Surrogate-model predictions

| compound | space group | case | theory | remark | result |
|---|---|---|---|---|---|
| silicon | - | Mn_i defect next to Pd on the Si sublattice | surrogate HSE06 | - | binding energy for E_F pinned at the conduction band's bottom 1.43 eV |
| wurtzite GaN | - | 1NN complex of the Si-on-Ga substitution with Ta occupying one Ga site | estimated HSE06 | - | binding energy of the pair in charge state +2 -0.35 eV |
| C | Fd-3m | K_i-Na_i pair | surrogate HSE06 | - | binding energy for all-neutral constituents 0.62 eV |
| ZrSiO4 | I41/amd | S_O–V_O complex in charge state 0, zircon-type | ML-predicted r2SCAN | - | energy barrier for diffusion (excluding formation) 4.03 eV |
| 4H-SiC | - | complex of a single K interstitial and a vacant C site at nearest-neighbour separation | ML-predicted HSE06 | - | binding energy for v_C(+2) + K_i(+1) → v_C–K_i(+3) -0.19 eV |
| monoclinic HfO2 | P21/c | Be_Hf-Y_Hf complex | ML-HSE06 | shallow levels aren't counted | 0/-1 level, VBM-referenced 0.98 eV |
| cubic BN | - | K on B's site next to Ti on B's site | estimated HSE06 | - | reaction energy gain for K_B(-1) + Ti_B(+1) → K_B–Ti_B(0) 1.72 eV |
| ZnO | P63mc | Y hopping via vacancies, wurtzite, on Zn's site, paired with a vacancy of Zn, charge -1 | ML-predicted HSE06 | - | migration barrier 1.32 eV |
| monoclinic Ga2O3 | - | W atom occupying a Ga site next to Zr substituting for Ga | ML-HSE06 | - | charge-conserving binding energy for W_Ga(+1) + Zr_Ga(+1) → W_Ga–Zr_Ga(+2) -0.3 eV |
| monoclinic ZrO2 | - | scandium on the zirconium site next to interstitial nitrogen | ML-HSE06 | shallow levels aren't counted | +2/+1 level relative to the VBM 1.39 eV |
| α-Al2O3 | R-3c | molybdenum in place of one aluminum atom next to scandium on the aluminum site | ML-estimated HSE06 | - | fixed-charge binding energy for Mo_Al(+2) + Sc_Al(0) → Mo_Al–Sc_Al(+2) 0.14 eV |
| rhombohedral LaAlO3 | - | interstitial Ca in charge state +2 | surrogate HSE06 | - | energy barrier for diffusion (excluding formation) 1.34 eV |
| diamond-cubic Ge | Fd-3m | Al occupying one Ge site and In at a site normally held by Ge on neighbouring sites | ML-estimated HSE06 | - | defect-pair binding energy for Al_Ge(-1) + In_Ge(-1) + h⁺ → Al_Ge–In_Ge(-1) -0.27 eV |
| argutite (GeO2) | - | Zr-on-Ge substitution and Nb occupying one Ge site side by side | surrogate HSE06 | - | association energy for Nb_Ge(+1) + Zr_Ge(0) → Nb_Ge–Zr_Ge(+1) 0.14 eV |
| zinc-blende CdTe | - | Mo_Cd-Na_Cd pair | ML-HSE06 | shallow levels aren't counted | location of ε(0/-1) above the valence band edge 1.05 eV |
| cubic Sc2O3 | - | nearest-neighbour pair of the Ni-on-Sc substitution and the Nb_Sc substitutional defect | surrogate HSE06 | shallow levels aren't counted | location of ε(+1/0) above the valence band edge 3.96 eV |